# Approximate values from a learned model for known or invented materials

FeAuCa2 (R3m) | ML-r²SCAN+rVV10 | SOC-corrected formation energy: -0.22 eV per atom
Al3FeY3Si2 (P-62m) | ML-r2SCAN | logarithmic volume derivative of the magnetic moment: 1.46
CuYPbSe3 (Cmcm) | ML-r2SCAN | predicted band gap with SOC: 1.14 eV
AgLiS (Pnma), Br on S's site, in the growth that favours it most | ML-r²SCAN with HSE06 band edges (remark: further charges may be stable) | formation energy in the -1 charge state with the Fermi level at the valence band maximum: 4.22 eV
MnBaPF (P4/nmm), at 300 K | ML-r2SCAN | lattice contribution to the thermal conductivity: 7.1 W m-1 K-1
TaZnO3F (P-1), H interstitial defect, in the growth that favours it most | ML-r²SCAN with HSE06 band edges (remark: further charges may be stable) | formation energy in the 0 charge state with the Fermi level at the valence band maximum: 2.35 eV
tetragonal HfSiS(001) with an orthorhombic CaTi2O4(001) overlayer | ML-r²SCAN+rVV10 | shortest interatomic distance across the interface: 2.56 Å
SnSc2MgCa3S8 (P2) | ML-r2SCAN | valence-band separation Ev1 − Ev2: 1.409 eV
SnTiHf4C2 (P-6m2) | ML-r2SCAN | predicted band gap with SOC: 0.00 eV
Pd5ScGe (P4/mmm) | ML-r2SCAN | bulk modulus: 159 GPa
Au14Sn16Ni2Al7Dy (Pmn21) | ML-r2SCAN (remark: 4f moments left out) | energy advantage of parallel spin alignment over the best alternative arrangement: -1 meV per magnetic atom
cubic ZrO2(110) with a tetragonal HgCdTe2(001) [zincblende (100)] overlayer | ML-r²SCAN+rVV10 | shortest interatomic distance across the interface: 2.32 Å
Al2MgSe4 spinel | ML-r²SCAN+SOC | conduction-band spin splitting Δc: 0.0 meV
AlZrMgY7 (Cmmm) | ML-r2SCAN | maximum plasma frequency: 1.86 eV
ZnCuGe2Pd4 (Amm2) | ML-r2SCAN | real part of the dielectric function at 633 nm: -4.1
PtIn4FeP (P4/mmm) | ML-r2SCAN | Debye temperature: 257 K